According to ML-r2SCAN meta-GGA, the crystalline MoPtN2/a-ZrO2 interface, with 7 interfacial O atoms per nm² (remark: a learned potential made the glass; this method failed a lab check) has a Φ_m,eff of 5.4 eV. According to ML-r²SCAN+rVV10 with HSE06 band edges, the monolayer WSe2/Ru(10-10) interface (remark: this method failed a lab check) has an n-SBH of 0.9 eV. At the ML-r²SCAN+rVV10 level, Ti4NbC4 (titanium niobium carbide) (space group C2/m, No. 12) shows an estimated band gap E_g of 0.0 eV. According to ML-r2SCAN meta-GGA, Y6CSe5 (space group C2/m, No. 12) has a shear modulus G of 51 GPa. At the ML-r²SCAN with HSE06 band edges level, TaPt3 on β-Ga2O3(010) (remark: this method failed a lab check) shows an n-SBH of 0.5 eV. At the ML-r2SCAN meta-GGA level, Tl dissolved in Cu at 900 K shows a grain boundary segregation free energy of -0.7 eV. According to ML-r2SCAN meta-GGA, amorphous SiO2/HfO2 with an oxide layer of 75% Mo and 25% Li (remark: a learned potential made the glass; this method failed a lab check; the HfO2 is largely crystalline) has a ΔV_T of -0.57 V. According to an ML model of a dielectric-dependent hybrid with spin–orbit coupling, β-Al1.25In0.25Ga0.5O3/β-Al1.5Ga0.5O3 on β-Ga2O3(001) (remark: this method failed a lab check) has a conduction-band edge of β-Al1.5Ga0.5O3 above that of β-Al1.25In0.25Ga0.5O3 of 0.6 eV. At the ML-r²SCAN+rVV10 level, double-layer SnSe3 (remark: this method failed a lab check) shows an ideal work of separation of 0.30 J m-2. According to ML-r2SCAN meta-GGA, a neutral N vacancy in Ta(CN2)N (space group P42/m) (N-rich) has a ΔE_f of 2.1 eV. At the ML-r2SCAN meta-GGA level, BaGe2O4 (space group P212121, No. 19) (remark: without LO-TO splitting) shows a highest optical phonon frequency at Γ of 833 cm⁻¹. According to ML-r²SCAN+rVV10, In2O3-Ga2O3-Al2O3 glass (molar ratio 77:13:10) (remark: a learned potential made the glass) has an energy of formation of -1.9 eV/atom.